{"compound": "Ga0.6875In0.3125Sb–Hg0.4375Cd0.125Mg0.4375Se heterointerface (substrate: GaAs(110))", "method": "ML-HSE06+SOC", "remark": "this method failed a lab check", "valence-band edge of the first layer above that of the second layer [eV]": 1.8}
{"compound": "ZnO/In0.125Al0.875N on In0.0625Ga0.9375N(0001)", "method": "ML-HSE06+SOC", "remark": "this method failed a lab check", "valence-band edge of the first layer above that of the second layer [eV]": 0.5}
{"compound": "Zn0.6875Mg0.3125S0.1875Se0.8125–In0.125Al0.875As0.625P0.375 heterointerface (substrate: GaAs(001))", "method": "ML-HSE06+SOC", "remark": "this method failed a lab check", "valence-band edge of the first layer above that of the second layer [eV]": -0.7}
{"compound": "Si0.09375Ge0.90625/AlAs0.625Sb0.375 on Ge(001)", "method": "ML-HSE06+SOC", "remark": "this method failed a lab check", "valence-band edge of the first layer above that of the second layer [eV]": 0.5}
{"compound": "Ga0.9375Al0.0625N–Ga0.625In0.375N heterointerface (substrate: AlN(0001))", "method": "ML-HSE06+SOC", "remark": "this method failed a lab check", "valence-band edge of the first layer above that of the second layer [eV]": -0.5}
{"compound": "InP0.5625As0.4375–Al0.1875Ga0.8125As0.9375Sb0.0625 heterointerface (substrate: In0.375Al0.625As(001))", "method": "ML-HSE06+SOC", "remark": "this method failed a lab check", "valence-band edge of the first layer above that of the second layer [eV]": -0.2}
{"compound": "AlSb0.8125As0.1875–Ga0.8125Al0.1875Sb heterointerface (substrate: GaP0.375Sb0.625(110))", "method": "ML-HSE06+SOC", "remark": "this method failed a lab check", "valence-band edge of the first layer above that of the second layer [eV]": -0.5}
{"compound": "Hg0.0625Zn0.5Cd0.4375Se–GaP heterointerface (substrate: GaAs(110))", "method": "ML-HSE06+SOC", "remark": "this method failed a lab check", "valence-band edge of the first layer above that of the second layer [eV]": -0.3}
{"compound": "AlSb–AlSb0.8125As0.1875 heterointerface (substrate: GaSb(110))", "method": "ML-HSE06+SOC", "remark": "this method failed a lab check", "valence-band edge of the first layer above that of the second layer [eV]": 0.1}
{"compound": "Al0.375In0.625P–ZnSe heterointerface (substrate: Ge(110))", "method": "ML-HSE06+SOC", "remark": "this method failed a lab check", "valence-band edge of the first layer above that of the second layer [eV]": 0.4}
{"compound": "ZnTe–Hg0.25Cd0.75S0.4375Se0.5625 heterointerface (substrate: ZnTe(001))", "method": "ML-HSE06+SOC", "remark": "this method failed a lab check", "valence-band edge of the first layer above that of the second layer [eV]": 0.7}
{"compound": "Zn0.375Cd0.625Se/Cd0.5Mg0.5S0.3125Se0.3125Te0.375 on Zn0.125Cd0.875Se(001)", "method": "ML-HSE06+SOC", "remark": "this method failed a lab check", "valence-band edge of the first layer above that of the second layer [eV]": -0.1}
{"compound": "Ga0.5625Al0.4375As–AlP0.1875As0.8125 heterointerface (substrate: InP(001))", "method": "ML-HSE06+SOC", "remark": "this method failed a lab check", "valence-band edge of the first layer above that of the second layer [eV]": 0.4}
{"compound": "Ga0.125In0.875As–AlSb0.4375P0.5625 heterointerface (substrate: GaSb(001))", "method": "ML-HSE06+SOC", "remark": "this method failed a lab check", "valence-band edge of the first layer above that of the second layer [eV]": 0.0}
{"compound": "In0.5Al0.5P/AlAs0.9375Sb0.0625 on GaAs(110)", "method": "ML-HSE06+SOC", "remark": "this method failed a lab check", "valence-band edge of the first layer above that of the second layer [eV]": -0.4}
{"compound": "Hg0.5Mg0.5S0.5Te0.5–Cd0.5Hg0.5S heterointerface (substrate: InP(001))", "method": "ML-HSE06+SOC", "remark": "this method failed a lab check", "valence-band edge of the first layer above that of the second layer [eV]": 0.7}
{"compound": "In0.1875Al0.125Ga0.6875As0.75P0.25–Al0.4375In0.5625As heterointerface (substrate: In0.75Al0.25As(001))", "method": "ML-HSE06+SOC", "remark": "this method failed a lab check", "valence-band edge of the first layer above that of the second layer [eV]": 0.3}
{"compound": "InSb0.3125P0.6875–Al0.6875Ga0.3125As0.625Sb0.375 heterointerface (substrate: In0.75Al0.25As(001))", "method": "ML-HSE06+SOC", "remark": "this method failed a lab check", "valence-band edge of the first layer above that of the second layer [eV]": 0.1}
{"compound": "In0.375Ga0.625As0.375Sb0.625–Ge0.875Si0.125 heterointerface (substrate: Zn0.52Cd0.48Se(001))", "method": "ML-HSE06+SOC", "remark": "this method failed a lab check", "valence-band edge of the first layer above that of the second layer [eV]": 0.1}
{"compound": "GaSb0.625As0.375–In0.6875Ga0.3125As0.5Sb0.5 heterointerface (substrate: InP(001))", "method": "ML-HSE06+SOC", "remark": "this method failed a lab check", "valence-band edge of the first layer above that of the second layer [eV]": -0.1}
{"compound": "Zn0.1875Cd0.8125Se/Zn0.125Cd0.875Se on CdS0.125Se0.875(001)", "method": "ML-HSE06+SOC", "remark": "this method failed a lab check", "valence-band edge of the first layer above that of the second layer [eV]": 0.0}
{"compound": "Ge/Si0.875Ge0.125 on Si0.5Ge0.5(001)", "method": "ML-HSE06+SOC", "remark": "this method failed a lab check", "valence-band edge of the first layer above that of the second layer [eV]": 0.7}
{"compound": "Al0.8125In0.1875As–In0.0625Al0.9375P0.625Sb0.375 heterointerface (substrate: GaAs(001))", "method": "ML-HSE06+SOC", "remark": "this method failed a lab check", "valence-band edge of the first layer above that of the second layer [eV]": -0.4}
{"compound": "ZnTe0.0625Se0.9375–AlP0.0625As0.9375 heterointerface (substrate: Ge(110))", "method": "ML-HSE06+SOC", "remark": "this method failed a lab check", "valence-band edge of the first layer above that of the second layer [eV]": -0.3}
{"compound": "Mg0.4375Zn0.5625Se–Al0.6875In0.3125As heterointerface (substrate: InP(001))", "method": "ML-HSE06+SOC", "remark": "this method failed a lab check", "valence-band edge of the first layer above that of the second layer [eV]": -1.0}
{"compound": "GaN–Ga0.9375In0.0625N heterointerface (substrate: Al0.625Ga0.375N(0001))", "method": "ML-HSE06+SOC", "remark": "this method failed a lab check", "valence-band edge of the first layer above that of the second layer [eV]": -0.1}
{"compound": "Ga0.6875In0.3125As–Ga0.5625Al0.4375As heterointerface (substrate: Al0.375Ga0.625As(001))", "method": "ML-HSE06+SOC", "remark": "this method failed a lab check", "valence-band edge of the first layer above that of the second layer [eV]": 0.4}
{"compound": "InSb0.625As0.375–GaSb0.5As0.5 heterointerface (substrate: InAs(001))", "method": "ML-HSE06+SOC", "remark": "this method failed a lab check", "valence-band edge of the first layer above that of the second layer [eV]": 0.2}
{"compound": "Ge0.90625Si0.09375–GaAs heterointerface (substrate: AlAs0.6875P0.3125(001))", "method": "ML-HSE06+SOC", "remark": "this method failed a lab check", "valence-band edge of the first layer above that of the second layer [eV]": 0.5}
{"compound": "CdSe–Zn0.375Cd0.5625Mg0.0625Se heterointerface (substrate: GaSb(110))", "method": "ML-HSE06+SOC", "remark": "this method failed a lab check", "valence-band edge of the first layer above that of the second layer [eV]": 0.0}
{"compound": "In0.4375Al0.5625As0.5P0.5/Al0.625Ga0.375As0.6875Sb0.3125 on GaP(110)", "method": "ML-HSE06+SOC", "remark": "this method failed a lab check", "valence-band edge of the first layer above that of the second layer [eV]": -0.7}
{"compound": "In0.3125Al0.0625Ga0.625P–GaAs heterointerface (substrate: GaAs(001))", "method": "ML-HSE06+SOC", "remark": "this method failed a lab check", "valence-band edge of the first layer above that of the second layer [eV]": -0.4}